Calculated results with some random noise added

When P on Ge's site next to a vacancy of O in alpha-quartz GeO2 (space group P3121) is calculated with approximate HSE06 (remark: P_Ge–v_O(0) is lower with its parts further apart), the fixed-charge binding energy (q = 0) is -0.26 eV.
We ran approximate HSE06 on the Ti_Hf substitutional defect as a nearest neighbour of Ba on the Hf sublattice in monoclinic HfO2 (space group P21/c) (remark: the host may rearrange around Ba_Hf–Ti_Hf(0); the host may rearrange around Ba_Hf(0)) and found that its fixed-charge binding energy (q = 0) is 1.02 eV.
We ran approximate HSE06 on Ga on Al's site next to S on N's site in wurtzite AlN and found that its binding energy at E_F = the valence band's top is 0.41 eV.
When P replacing a C atom beside a F_C substitution in 4H-SiC is calculated with approximate HSE06, the complex binding energy with E_F at mid-gap is 0.67 eV.
When F in place of one O atom paired with substitutional N on the O sublattice in Si2N2O (space group Cmc21) is calculated with approximate HSE06 (remark: F_O–N_O(-2) has rearranged away from the named sites), the binding energy (positive if they attract) (F_O(-1) + N_O(-1) → F_O–N_O(-2)) is 0.06 eV.
We ran approximate HSE06 on migration of interstitial W in GaAs (space group F-43m) (zinc-blende, charge +2, unpaired electrons: 2) (remark: The search reached its limit of time before it had tried every likely hop, so a lower path is likelier than usual; If the spin changes on the way, to 4 unpaired electrons, the barrier in r2SCAN could be as low as 1.17 eV; If the spin changes on the way, to 4 unpaired electrons, the barrier in HSE06 could be as low as 1.24 eV) and found that its migration energy (in all three dimensions) is 1.25 eV.
When the Ca_La-Hf_Al complex in rhombohedral LaAlO3 is calculated with approximate HSE06, the defect-pair binding energy for Ca_La(0) + Hf_Al(+1) → Ca_La–Hf_Al(+1) is -0.23 eV.
We ran approximate HSE06 on P on S's site next to a vacancy of S in bulk 2H-MoS2 and found that its complex binding energy, P_S(-1) + v_S(0) + h⁺ → P_S–v_S(0) is -0.31 eV.
We ran approximate HSE06 on the N_Ge-Sn_Ge complex in Ge-I and found that its fixed-charge binding energy for N_Ge(0) + Sn_Ge(0) → N_Ge–Sn_Ge(0) is 0.72 eV.
When a V_Mg vacancy in MgO (space group Fm-3m) is calculated with approximate HSE06, the transition level below conduction band (+1/0) is 6.65 eV.
When the nearest-neighbour configuration of a single N atom replacing O and one Ge atom in place of a host Zr atom in monoclinic ZrO2 is calculated with approximate HSE06, the position of the +1/-1 level above the VBM is 1.85 eV.
We ran approximate HSE06 on O at an interstitial site immediately neighbouring an extra O atom between lattice sites in beta-Si3N4 (space group P63/m) (remark: O_i–O_i can rearrange into a lower defect) and found that its neutral binding energy is 1.06 eV.
We ran approximate HSE06 on vacancy-mediated Ca diffusion in BAs (space group F-43m) (zinc-blende, on B's site, paired with a vacancy of B, charge -4) (remark: The guest and the vacancy have formal charges of one sign, so they may repel, and be kept together only by the definition; The r2SCAN search in 216 sites also met a path whose top is at only about 3.2 eV) and found that its diffusion barrier (in all three dimensions) is 4.24 eV.
When Li at a Zn site next to a H_i interstitial in crystalline InGaZnO4, with Ga and Zn ordered in rows is calculated with approximate HSE06, the transition level above valence band (+1/0) is 0.96 eV.
We ran approximate HSE06 on the Sc_Hf-Ti_Hf complex in Hf0.5Zr0.5O2 in hafnia's polar orthorhombic form, with Hf and Zr in alternate (001) planes and found that its -2/-3 charge-state transition energy above the VBM is 5.19 eV.
When a C vacancy in C (space group Fd-3m) is calculated with approximate HSE06, the (+2/+1) level measured from the valence band maximum is 0.1 eV.
When the first-neighbour pair formed by a vacancy on the B sublattice and one C atom in place of a host N atom in cubic BN is calculated with approximate HSE06 (remark: C_N–v_B can rearrange into a lower defect), the binding energy (Fermi level at mid-gap) is 0.43 eV.
When the B_Si-Sb_Si complex in SiGe, ordered as zinc blende (the real alloy is random) is calculated with approximate HSE06 (remark: B_Si(-1) can rearrange into a lower defect), the binding energy with the Fermi level at the conduction band's bottom is 0.65 eV.
We ran approximate r2SCAN on diffusing Br interstitials carrying total charge -1 in bixbyite In2O3 (remark: In r2SCAN a form with the displaced host atom further from the guest, or the host further rearranged, lies up to 0.3 eV below the lowest compact form) and found that its migration enthalpy (in all three dimensions) is 1.71 eV.
When a vacant O site next to a V_O vacancy in cubic Sc2O3 (space group Ia-3) is calculated with approximate HSE06, the ε(+3/+2) − E_V is 3.34 eV.
When interstitial Ta atoms [+2] in rhombohedral YOF (unpaired electrons: 1) is calculated with approximate r2SCAN (remark: In r2SCAN the search met a form with two or more host atoms on other elements' sites, 2.2 eV under the path's top), the migration barrier (within the (0 0 1) plane) is 4.67 eV.
We ran approximate HSE06 on the O monovacancy with Sn occupying one Zn site as its nearest neighbour in wurtzite ZnO (space group P63mc) (remark: Sn_Zn–v_O(+4) may not be converged) and found that its binding energy for Sn_Zn(+2) + v_O(+2) → Sn_Zn–v_O(+4) is -2.1 eV.
We ran approximate HSE06 on Si on the Al site paired with a Al vacancy with charge -2 in Al2O3 (θ-phase) and found that its activation energy for migration (along [0 1 0]) is 3.75 eV.
We ran approximate HSE06 on Ge on Si's site next to interstitial Si in silicon and found that its charge-conserving binding energy for Ge_Si(0) + Si_i(0) → Ge_Si–Si_i(0) is -0.17 eV.
When the Li_Ga-N_O pair in β-Ga2O3 is calculated with approximate HSE06, the binding energy associated with Li_Ga(0) + N_O(+1) → Li_Ga–N_O(+1) is 2.28 eV.
When the Sr_La-V_La complex in hexagonal La2O3 (space group P-3m1) is calculated with approximate HSE06 (remark: the host may rearrange around Sr_La–v_La(0); the host may rearrange around v_La(0)), the binding energy (positive if they attract) (between neutral defects) is 1.8 eV.
When a P vacancy paired with an extra, interstitial H atom in zinc-blende GaP is calculated with approximate HSE06 (remark: v_P–H_i can rearrange into a lower defect), the +2/0 ionization level above the VBM is 0.68 eV.
When a vacancy on the N sublattice in the first coordination shell of a single O atom replacing N in wurtzite GaN is calculated with approximate HSE06, the binding energy (positive if they attract) (O_N(+1) + v_N(+1) → O_N–v_N(+2)) is -0.27 eV.
When H at an interstitial site and a vacancy on the Zr sublattice side by side in zircon, ZrSiO4 is calculated with approximate HSE06 (remark: the host may rearrange around v_Zr–H_i(+2); a lower state of v_Zr–H_i(+2) may be missing; the host may rearrange around v_Zr(+1); a lower state of v_Zr(+1) may be missing), the energy released by the reaction v_Zr(+1) + H_i(+1) → v_Zr–H_i(+2) is 1.28 eV.
When Zn at a Cu site paired with a Zn_Cu substitution in cuprite Cu2O is calculated with approximate HSE06, the transition level above valence band (+2/+1) is 0.57 eV.
We ran approximate HSE06 on Al on Ti's site next to N on O's site in anatase TiO2 (remark: Al_Ti–N_O(+6) may not be converged; the host may rearrange around Al_Ti(+1); the host may rearrange around N_O(+7); N_O(+7) may not be converged) and found that its binding energy (positive if they attract) (Fermi level at the host's own trapped hole's level) is 1.54 eV.
We ran approximate HSE06 on interstitial O carrying total charge 0 in zinc-blende ZnS and found that its long-range migration barrier (in all three dimensions) is 1.74 eV.